These calculated values have been blurred a little, so none is exact.

Question: For Sc replacing Ga or In at the interface of In0.5Ga0.5P grown on GaAs(001) (at a coverage of 1.56 × 10¹⁴ atoms cm⁻²), what is the impurity segregation energy (interface minus bulk GaAs) in approximate r2SCAN meta-GGA? Answer: -0.36 eV.
For reference, the approximate HSE06 hybrid DFT metastable (3+/2+) charge transition level below the CBM for a defect pair of O-site N and an O monovacancy (N_O–V_O) in cubic magnesium monoxide (MgO) (Fm-3m) is 6.2 eV.
In the case of the InP/In0.75Ga0.25As0.8125P0.1875 interface on a (001) InP substrate, the valence band discontinuity ΔEv (positive if higher in InP) from approximate HSE06+SOC is about -0.41 eV.
Entry for a defect pair of N-site S and Ga-site Si (S_N–Si_Ga) in alpha-gallium mononitride: approximate HSE06 hybrid DFT E_bind for neutral pair from neutral constituents (positive = bound) = about -1.12 eV.
Our approximate r2SCAN meta-GGA estimate of the ΔE relative to the closest pair (lowest found, q = -1, d = 4.28 Å) for a defect pair of Hf-site Ca and O-site F (Ca_Hf–F_O) in baddeleyite-type hafnium(IV) oxide is 0.68 eV.
For the conduction band discontinuity ΔEc (positive if higher in CaI2) of a CaI2/MoSe2 heterobilayer, approximate r2SCAN+rVV10 with HSE06 band edges yields about 1.71 eV.
For reference, the approximate r2SCAN meta-GGA ΔE relative to the closest pair (lowest found, q = -2, d = 3.32 Å) for Al on Si's site next to N on O's site in ZrSiO4 (I41/amd) is -0.83 eV.
Approximate r2SCAN+rVV10 puts the separation work for a film of rhombohedral LaAlO3(11-20) on MgTe(11-20) at about 1.3 J m-2.
For the energy for Ga-site substitution in the second In0.5Ga0.5As atomic layer with respect to the main interfacial site for scandium incorporated on aluminum, gallium or indium sites at the interface between In0.5Al0.5As and the In0.5Ga0.5As(001) substrate (at a coverage of 1.44 × 10¹⁴ atoms cm⁻²), the approximate HSE06 hybrid DFT value is 0.03 eV.
